Estimates, from a fitted model

# ML-estimated formation enthalpy [eV/at.]; ML-estimated volume per atom [Å³ per atom]; ML-estimated thermal conductivity [W/m·K]
MgTi2, 0.01, 18.93, 19.7
Gd4CrCo3O12, -2.7, 11.97, 2.21
SnAg8Te6, -0.17, 26.1, 0.268
ZnH4(ClO)2, -1.2, 13.41, 1.49
CsAsO3, -1.8, 19.94, 1.71
Ag2TeO4, -0.75, 14.01, 1.51
Hf12Ta2Pb3, -0.27, 21.6, 10.6
Ni(SbS2)2, -0.37, 21.6, 1.51
ScH2BrO5, -1.3, 12.15, 1.86
Pt2TiGe, -0.75, 15.13, 5.9
CrH2O4, -1.3, 11.40, 2.71
Ca7Ti2Ge3O17, -3.0, 12.69, 1.80
La3Ga5O12, -2.9, 13.28, 4.62
CrBiCl6, -1.2, 25.8, 0.75
CoAgSe2S8, -0.14, 22.6, 1.27
ScBr3, -2.0, 30.5, 1.70
TaAs0.0249P0.8051, -0.8, 16.22, 11.9
KNiGaF6, -2.8, 13.48, 2.65
SrSm2ZnO5, -3.2, 13.87, 2.00
monoclinic GaSbF8 (P21/m), -2.5, 13.52, 2.92
Ho2Al4SiIr3, -1.0, 16.90, 16.8
NH4Fe(ClO4)2, -0.68, 12.10, 1.74
CuSeTe, -0.12, 21.9, 10.9
PrSCl, -2.6, 23.9, 1.56
PtMoO4, -1.4, 12.37, 7.4
AgAuBr4, -0.31, 28.5, 0.469
cubic HfAl0.47Zn2.53 (Pm-3m), -0.35, 16.34, 29.5
Co0.85Fe0.15O0.89, -1.3, 10.01, 5.6
Rb2AgFe3I8, -0.73, 36.5, 0.487
Sm2Pb2O7, -2.3, 14.12, 1.82
Y5Pt4, -1.1, 22.6, 5.8
In6O, -0.34, 26.1, 8.1